Machine-learning estimates.

With ML-DFT (r2SCAN), we obtain for Hf2Ga3 on a 4H-SiC(000-1) substrate a γ_int of 1.72 J m-2.
Calculations on NbH2 on GaN(000-1) with ML-DFT (r2SCAN) yield a γ_int of -0.10 J m-2.
Calculations on Be5Au on an AlGaN2(10-10) substrate with ML-DFT (r2SCAN) yield a γ_int of -0.24 J m-2.
With ML-DFT (r2SCAN), we obtain for VNi3 on an O-terminated diamond(111) substrate a γ_int of -3.83 J m-2.
Calculations on Ta2AlC on a Si(111) substrate with ML-DFT (r2SCAN) yield a γ_int of 0.60 J m-2.
With ML-DFT (r2SCAN), we obtain for Cu2As on α-Ga2O3(0001) a γ_int of 1.11 J m-2.
Calculations on MnCu2Al on a c-BN(001) substrate with ML-DFT (r2SCAN) yield a γ_int of 4.17 J m-2.
With ML-DFT (r2SCAN), we obtain for V3Rh on 4H-SiC(0001) a γ_int of 1.73 J m-2.